crystal & space group & theory & elastic constant (C11) [GPa] \\
\hline
Sc$_7$Cl$_{10}$ & C2/m & ML-DFT-r2SCAN & 51 \\